Estimated by a model fitted to DFT

* P63/mmc Sr(10-11) on Pna21 BiInO3(100): ML-r2SCAN+rVV10 (remark: this method failed a lab check: work of separation) W_sep 2.2 J/m^2
* Fm-3m ZrC(100) on Pm-3m Ca3SnO(100): ML-r2SCAN+rVV10 (remark: this method failed a lab check: work of separation) W_sep 1.2 J/m^2
* TiRe (111)/Cr₅B₃ (001) interface: ML-r2SCAN+rVV10 W_sep 5.7 J/m^2
* tetragonal MoO₂ (100)/BaAgSb (0001) interface: ML-r2SCAN+rVV10 (remark: this method failed a lab check: work of separation) W_sep 0.9 J/m^2
* TiTc (110)/HoMg (110) interface: ML-r2SCAN+rVV10 W_sep 3.1 J/m^2
* BaH₂ (001)/Li₂S (111) interface: ML-r2SCAN+rVV10 W_sep 0.8 J/m^2
* cubic La (100)/MgTe (101̄0) interface: ML-r2SCAN+rVV10 (remark: this method failed a lab check: work of separation) W_sep 1.2 J/m^2
* CuZn (110) coating on ZrO₂ (001) (baddeleyite structure): ML-r2SCAN+rVV10 (remark: this method failed a lab check: a work of adhesion's change between two substrates) W_sep 0.9 J/m^2
* C2/m TaSb2(001) on Pmmn Cu3Sn(100): ML-r2SCAN+rVV10 W_sep 2.3 J/m^2
* TiSi₂ (001) (Cmcm)/TaN (101̄0) (P6̄m2) interface: ML-r2SCAN+rVV10 W_sep 2.3 J/m^2
* P-43m Cu3VSe4(110) on P21/c LaTaO4(100): ML-r2SCAN+rVV10 W_sep 0.8 J/m^2
* SrMg (111)/Ru (0001) interface: ML-r2SCAN+rVV10 W_sep 2.6 J/m^2
* Fm-3m Ag(110) on Ibam SiSe2(010): ML-r2SCAN+rVV10 (remark: this method failed a lab check: work of separation) W_sep 0.5 J/m^2
* RuAl (110)/YNiSb (110) interface: ML-r2SCAN+rVV10 (remark: this method failed a lab check: work of separation) W_sep 2.8 J/m^2
* Ag (111)/YGe₃ (021) interface: ML-r2SCAN+rVV10 W_sep 1.7 J/m^2
* Pt₂Si (100)/PtCoO₂ (0001) interface: ML-r2SCAN+rVV10 W_sep 4.7 J/m^2
* Pt (111) coating on NbB (010) (CrB structure): ML-r2SCAN+rVV10 (remark: this method has passed no lab check, and failed one on pairs that react) W_sep 5.5 J/m^2
* AuZn (100)/DyH₂ (110) interface: ML-r2SCAN+rVV10 W_sep 2 J/m^2
* 4H SiC (112̄0)/BaSnF₆ (101̄0) interface: ML-r2SCAN+rVV10 W_sep 2.1 J/m^2
* ZrRu (110)/ThNi₂ (101̄1) interface: ML-r2SCAN+rVV10 W_sep 3.3 J/m^2
* Fm-3m ThGe(100) on P63/mmc Re(10-10): ML-r2SCAN+rVV10 W_sep 3.8 J/m^2
* HoAs (100)/Pd₁₃Te₃ (100) interface: ML-r2SCAN+rVV10 W_sep 2.1 J/m^2
* Mg (0001) coating on YTaO₄ (010) (M′-fergusonite structure): ML-r2SCAN+rVV10 (remark: this method failed a lab check: a work of adhesion's change between two substrates) W_sep 0.7 J/m^2
* ScTe (101̄0)/CaAgAs (101̄0) interface: ML-r2SCAN+rVV10 (remark: this method failed a lab check: work of separation) W_sep 1.2 J/m^2